Compound	Symmetry	Case	Functional	Result
hexagonal Ba12Sc7Se18Si	No. 191	-	ML-r2SCAN+rVV10	VLT (10 nm film) 81.5 %
monoclinic C6H8AgN3O2	No. 4	-	ML-DFT (r2SCAN)	lattice vibrational free energy at 298 K 181 meV atom⁻¹
Nb2NiBRu	Amm2	-	ML-DFT (r2SCAN)	v_t 3.65 km s⁻¹
tetragonal intermetallic Pt3PbSn5	No. 129	-	ML-DFT (r2SCAN)	ε_2^inter(1.5 eV) 25.2
La2ScCrO6	R-3	-	ML-r2SCAN+U	ab-plane effective electron mass 1.87 mₑ
tetragonal intermetallic YMg2In2	No. 139	-	ML-DFT (r2SCAN)	D(E_F) 0.280 per eV per atom
Cd2CuI2Br4	C2/m	at 300 K	ML-r2SCAN+U+rVV10	percentage contribution of four-phonon processes to the scattering of heat-carrying phonons 17.0
tetragonal Ba2BiGe3Ni4	No. 115	-	ML-DFT (r2SCAN)	largest principal plasma frequency 4.32 eV